Approximate values from a learned model for materials that may not exist:

ruthenium [No. 194], isolated As solute atom / ML-r²SCAN / impurity solution energy relative to its pure element: 0.75 eV
Cu4Zn4Al16LaBa [No. 139], neutral Cu monovacancy, Cu-rich / ML-r²SCAN / formation enthalpy: 1.18 eV
Zr2ZnSi [Amm2], neutral Si vacancy, Si-rich / ML-r²SCAN / formation enthalpy: 3.48 eV
strontium molybdate [No. 15], (11-1) surface plane, from the bulk band edges / ML-HSE / VBM depth below vacuum: 6.72 eV
La4AsO3SeF [No. 3] / ML-r²SCAN / E_f: -3.27 eV atom⁻¹
Cd2TeS [No. 122], 300 K / ML-r²SCAN / phonon thermal conductivity of the isotopically pure crystal: 4.5 W m⁻¹ K⁻¹
amorphous Al0.46La0.38Zr0.16Ox / ML-r2SCAN+rVV10 (remark: a learned potential made the glass) / energy of formation from the elements: -3.53 eV atom⁻¹
Mn2BSe4 [Cm] / ML-r²SCAN (remark: without LO-TO splitting) / highest phonon wavenumber at q = 0 (without LO–TO splitting): 667 cm⁻¹